# Neural-network predictions

We ran ML-r²SCAN+rVV10 with HSE06 band edges on Fd-3m C(111) on F-43m ScNiBi(110) and found that its valence offset (film less substrate) is -1.05 eV.
We ran ML-r²SCAN+rVV10 with HSE06 band edges on cubic ZnGa2O4(100) on a CaFe2O4-type SrY2O4(001) substrate and found that its valence offset (film less substrate) is -1.03 eV.
We ran ML-r²SCAN+rVV10 with HSE06 band edges on cubic InSb(110) on a rhombohedral Sb2Te2Se(0001) substrate and found that its valence offset (film less substrate) is 0.27 eV.
We ran ML-r²SCAN+rVV10 with HSE06 band edges on Fm-3m SrF2(111) on Pm-3m SrTiO3(100) and found that its valence offset (film less substrate) is -2.85 eV.